Machine-learning estimates, not calculations

Q: What does surrogate r2SCAN+rVV10 give for WB2(0001) deposited on PdSb2(111)?
A: The work of separation W_sep is 3.17 J/m^2.

Q: What does surrogate r2SCAN+rVV10 give for HoMg(110) deposited on PdCu3(111)?
A: The work of separation W_sep is 3.13 J/m^2.

Q: What does surrogate r2SCAN+rVV10 give for Hf2Si(101) deposited on CoB(001)?
A: The work of separation W_sep is 4.31 J/m^2.

Task: estimate the surrogate r2SCAN+rVV10 result for P-6m2 WC(11-20) on Fm-3m Pb(110).
Answer: work of separation W_sep 2.22 J/m^2

Q: What does surrogate r2SCAN+rVV10 give for α-W(100) deposited on CdTe(100) (remark: this method failed a lab check: work of separation)?
A: The work of separation W_sep is 2.34 J/m^2.

Q: What does surrogate r2SCAN+rVV10 give for Ga-terminated Ti2GaC(0001) (211 MAX structure) with a RuAl(110) overlayer (remark: this method has passed no lab check, and failed one on pairs that react)?
A: The work of separation W_sep is 3.81 J/m^2.

Q: What does surrogate r2SCAN+rVV10 give for Cu2ZnSnS4(001) deposited on K3OI(100)?
A: The work of separation W_sep is 1.44 J/m^2.

Task: estimate the surrogate r2SCAN+rVV10 result for MoN(10-10) deposited on Co2FeAl(100).
Answer: work of separation W_sep 4.28 J/m^2

Task: estimate the surrogate r2SCAN+rVV10 result for ZnSb2O6(100) deposited on NdPdBi(100).
Answer: work of separation W_sep 2.18 J/m^2

Q: What does surrogate r2SCAN+rVV10 give for Hf3Si2(111) deposited on As2Te3(100) (remark: this method failed a lab check: work of separation)?
A: The work of separation W_sep is 2.29 J/m^2.

Q: What does surrogate r2SCAN+rVV10 give for Cd(10-10) deposited on Cs2HgO2(110) (remark: this method failed a lab check: work of separation)?
A: The work of separation W_sep is 0.54 J/m^2.

Q: What does surrogate r2SCAN+rVV10 give for P-3m1 Sb2Te(0001) on P21/m PbTi3O7(001) (remark: this method failed a lab check: work of separation)?
A: The work of separation W_sep is 0.35 J/m^2.

Task: estimate the surrogate r2SCAN+rVV10 result for Sr(10-10) deposited on BaPd(010).
Answer: work of separation W_sep 0.68 J/m^2

Q: What does surrogate r2SCAN+rVV10 give for HfC(100) deposited on CuGaS2(110) (remark: this method failed a lab check: work of separation)?
A: The work of separation W_sep is 0.91 J/m^2.

Q: What does surrogate r2SCAN+rVV10 give for ZrH2(101) deposited on MgSiAs2(001) (remark: this method failed a lab check: work of separation)?
A: The work of separation W_sep is 1.78 J/m^2.

Q: What does surrogate r2SCAN+rVV10 give for R-3m RbErS2(10-14) on F-43m ZnTe(110)?
A: The work of separation W_sep is 0.41 J/m^2.

Task: estimate the surrogate r2SCAN+rVV10 result for Ba3V2O8(0001) deposited on Cu2O(111).
Answer: work of separation W_sep 1 J/m^2

Q: What does surrogate r2SCAN+rVV10 give for I4/mmm Pt2Si(112) on I4/mcm W2B(001)?
A: The work of separation W_sep is 4.54 J/m^2.

Task: estimate the surrogate r2SCAN+rVV10 result for cubic C(110) deposited on Zn2SnO4(010) [spinel (110)].
Answer: work of separation W_sep 2.67 J/m^2

Q: What does surrogate r2SCAN+rVV10 give for YGe(010) deposited on Mg2Sn(111) (remark: this method failed a lab check: work of separation)?
A: The work of separation W_sep is 1.36 J/m^2.

Q: What does surrogate r2SCAN+rVV10 give for AgGaTe2(101) deposited on RbO(011)?
A: The work of separation W_sep is 0.31 J/m^2.

Task: estimate the surrogate r2SCAN+rVV10 result for C2/c SrGeO3(10-1) on R-3m Ca2AsI(0001).
Answer: work of separation W_sep 0.55 J/m^2

Q: What does surrogate r2SCAN+rVV10 give for R32 Ni3Se2(01-12) on P4/mbm V3B2(110)?
A: The work of separation W_sep is 3.94 J/m^2.

Task: estimate the surrogate r2SCAN+rVV10 result for NbB(001) deposited on Sn(101).
Answer: work of separation W_sep 2.65 J/m^2